Machine-learning estimates for possibly hypothetical materials (not first-principles results)

Ba$_2$SnO$_2$S$_2$ in P2$_1$/m, T = 300 K
functional: ML-r²SCAN+rVV10
lattice heat diffusivity: 1.4 mm²/s

AlTaO$_4$ in I4$_1$md, T = 300 K
functional: ML-r2SCAN
lattice heat diffusivity: 3.7 mm²/s